{"compound": "Pt₃Ho", "space_group": "No. 221", "method": "ML-r2SCAN", "phonon-limited resistivity at 300 K [μΩ cm]": 13.0}
{"compound": "La₁₂Sc₄Ge₂Ir₁₉", "space_group": "No. 194", "method": "ML-r2SCAN", "phonon-limited resistivity at 300 K [μΩ cm]": 84}
{"compound": "NiCu₄", "space_group": "No. 87", "method": "ML-PBEsol", "phonon-limited resistivity at 300 K [μΩ cm]": 2.40}
{"compound": "Pd₅Al₈Ta₄Se₁₅", "space_group": "No. 38", "method": "ML-r2SCAN", "phonon-limited resistivity at 300 K [μΩ cm]": 99}
{"compound": "CaAu", "space_group": "Cmcm", "method": "ML-r2SCAN", "phonon-limited resistivity at 300 K [μΩ cm]": 14.6}
{"compound": "RuPtCa₂N₂", "space_group": "No. 47", "method": "ML-PBEsol with spin–orbit coupling", "phonon-limited resistivity at 300 K [μΩ cm]": 6.1}
{"compound": "Sr7AcGe21Ir7Au5", "space_group": "C2/m", "method": "ML-r2SCAN", "phonon-limited resistivity at 300 K [μΩ cm]": 94}
{"compound": "In11C6", "space_group": "Cm", "method": "ML-r2SCAN", "phonon-limited resistivity at 300 K [μΩ cm]": 30.7}
{"compound": "Y3Pt2Zr3", "space_group": "Fm-3c", "method": "ML-r2SCAN", "phonon-limited resistivity at 300 K [μΩ cm]": 146}
{"compound": "W₃V₅Se₁₄", "space_group": "No. 146", "method": "ML-r2SCAN", "phonon-limited resistivity at 300 K [μΩ cm]": 171}
{"compound": "Cu₁₃As₂", "space_group": "No. 2", "method": "ML-r2SCAN", "phonon-limited resistivity at 300 K [μΩ cm]": 13.3}
{"compound": "Pd₃Ni₉Co₂Al₂₂Mn₂", "space_group": "No. 38", "method": "ML-r2SCAN", "phonon-limited resistivity at 300 K [μΩ cm]": 15.3}
{"compound": "PdLi₂₃Te₁₂", "space_group": "No. 162", "method": "ML-r2SCAN", "phonon-limited resistivity at 300 K [μΩ cm]": 76}
{"compound": "Zr3Sc2Ta4Sn3N3", "space_group": "R3m", "method": "ML-PBEsol", "phonon-limited resistivity at 300 K [μΩ cm]": 44.8}
{"compound": "Ti2Ge", "space_group": "I4/mcm", "method": "ML-PBEsol with spin–orbit coupling", "phonon-limited resistivity at 300 K [μΩ cm]": 31.4}
{"compound": "PdFe₄Nb", "space_group": "No. 216", "method": "ML-r2SCAN", "phonon-limited resistivity at 300 K [μΩ cm]": 36.6}